Rough figures, taken from calculations and perturbed at random

corundum (Al2O3), complex formed by Cu at an interstitial site and substitutional N on the O site; approximate HSE06 hybrid DFT; complex binding energy (N_{O}^+ + Cu_{i}^2+ -> (N_{O}-Cu_{i})^3+, > 0 is attractive): 0.04 eV
wurtzite ZnO, complex formed by substitutional S on the O site and substitutional Li on the Zn site; approximate HSE06 hybrid DFT (remark: Li_Zn–S_O(+5) can rearrange into a lower defect; Li_Zn–S_O(+5) may not be converged; Li_Zn–S_O(+3) has rearranged away from the named sites; Li_Zn–S_O(+3) may not be converged); transition level ε(5+/3+) measured from the VBM: -0.03 eV
Au (Fm-3m), Co–vacancy pair moving on the Au sublattice, fcc; approximate r2SCAN meta-GGA; migration barrier in all three dimensions: 0.46 eV
4H-SiC (P63mc), S on C's site; approximate HSE06 hybrid DFT; transition level ε(+/0) measured from the VBM: 2.73 eV
α-quartz SiO2, complex formed by Li at an interstitial site and substitutional C on the O site; approximate HSE06 hybrid DFT (remark: the host may rearrange around C_O–Li_i(+3); C_O–Li_i(+3) may not be converged); complex binding energy (Fermi energy at the valence band edge, > 0 is attractive): -1.64 eV
β-Ga2O3 (C2/m), Zr on Ga's site next to interstitial O; approximate HSE06 hybrid DFT; complex binding energy (neutral pair from neutral constituents, > 0 is attractive): 2.3 eV
ordered Hf0.5Zr0.5O2 (Pc), complex formed by substitutional Sr on the Hf site and substitutional C on the O site, compositionally ordered alloy; approximate HSE06 hybrid DFT (remark: the host may rearrange around C_O–Sr_Hf(+2)); transition level ε(2+/0) measured from the VBM: 3.13 eV
monoclinic ZrO2 (P21/c), complex formed by substitutional Y on the Zr site and substitutional Y on the Zr site; approximate HSE06 hybrid DFT (remark: the host may rearrange around Y_Zr–Y_Zr(+2); the host may rearrange around Y_Zr–Y_Zr(+1)); transition level ε(2+/+) measured from the VBM: 0.55 eV